None of the values below was calculated or measured; each is a machine-learned estimate of what the named method would yield. Some random noise has been added.

The table lists the estimated r2SCAN work of adhesion (energy per area to part the interface into relaxed surfaces, leaving the impurity where the energy is lower) for a layer of Pd(111) on a substrate of baddeleyite-type HfO2(111) with 1/4 ML of Mg sandwiched between them (remark: not checked against measurements) as 0.66 J/m2.
This section concerns one Sb atom in place of a host W atom immediately neighbouring a single Zn atom replacing W in monolayer WS2, whose pair stabilization energy (energy saved by combining two neutral defects into a neutral complex) in estimated HSE06 is 1.8 eV.
Checked the estimated HSE06 binding energy (energy released when two neutral defects form a neutral pair) for a pair of adjacent defects in SiGe, ordered as zinc blende (the real alloy is random) comprising the Bi_Ge substitutional defect and the Sc interstitial and got 0.6 eV.
Using estimated r2SCAN, we find that the energy of segregation (dopant at the optimal interface site minus dopant in the semiconductor) for the O interstitial at the Si(111) face beneath a layer of Gd5Si3 (relaxed from COD 1533596) (remark: an idealized interface) is -1.64 eV.
At the estimated r2SCAN+rVV10 level, the relaxed separation work (lower of the values for leaving the impurity on the film or on the substrate) for the W(110)-on-Nb2O5(110) (B-type pentoxide structure) interface carrying H at a dose of 3.4e14 cm^-2 (remark: this method failed a lab check: a work of adhesion's change between two substrates) is 1.6 J/m².
Our estimated r2SCAN estimate of the work of separation (relaxed, with the impurity staying on whichever surface gives the lower energy) for an overlayer of Ni(111) on ZrO2(001) (baddeleyite structure) with an amount of F equivalent to 3/4 ML at the buried interface (remark: not checked against measurements) is 1.4 J/m2.
Checked the estimated r2SCAN+rVV10 relaxed interfacial work of separation for the Zn(0001)/YF3(010) (β-YF3 structure) stack with C at a coverage of 0.30 ML between the layers (remark: this method failed a lab check: a work of adhesion's change between two substrates) and got 0.36 J/m².
In the case of a film of RuAl(110) on MgAl2O4(001) (spinel structure) with F at 8.4 atoms per nm² at the interface (remark: this method failed a lab check: a work of adhesion's change between two substrates), the work of separation (relaxed, with the impurity staying on whichever surface gives the lower energy) from estimated r2SCAN+rVV10 is 0.7 J/m2.
For the relaxed interfacial work of separation for the interface between Ir(111) and Pt-ended delafossite-type PtCoO2(0001) containing Al impurities at 2.1e14 cm⁻² (remark: not checked against measurements), the estimated r2SCAN value is 4.14 J/m².
For the neutral-pair binding energy (positive when the pair is more stable than its separate neutral parts) for a pair of adjacent defects in TiO2 (I41/amd) comprising one Ni atom in place of a host Ti atom and substitutional Ga on the Ti site, the estimated HSE06 value is about 0.38 eV.
In the estimated r2SCAN description of an interface holding O at a dose of 8.4e14 cm^-2 between Ag(111) and LaInO3(010) (orthorhombic perovskite structure) (remark: not checked against measurements), the impurity-modified work of separation is about 1.55 J/m².
Method: estimated HSE06; property: association energy (energy released on pairing, with all species neutral); structure: the Ga monovacancy with P at a site normally held by O as its nearest neighbour in InGaZnO4; value: about 6.85 eV.
What does estimated r2SCAN give for the bulk-to-interface transfer energy (dopant energy at the best interface site minus that in the semiconductor) of a single Ga atom replacing Si at the boundary between Si(001) and a film of Hf4CuSi4 (remark: an idealized interface)? -0.9 eV.
The estimated r2SCAN+rVV10 number for the relaxed work of separation (impurity left on the energetically preferred surface) of an overlayer of AgMg(110) on Mg-ended aluminium diboride-type MgB2(0001) with Zr impurities at 1.2e15 cm⁻² at the buried interface (remark: this method has passed no lab check, and failed one on pairs that react) is 2.9 J/m².
Method: estimated HSE06; property: pairwise binding energy; structure: the nearest-neighbour configuration of an extra Pt atom between lattice sites and a single Ti atom replacing Si in ZrSiO4 (remark: all defects neutral); value: 1.4 eV.
Result for interstitial Pt at the plane of contact between Lu and SiGe(110) (remark: an idealized interface), estimated r2SCAN level, segregation energy per dopant atom: -3.0 eV.
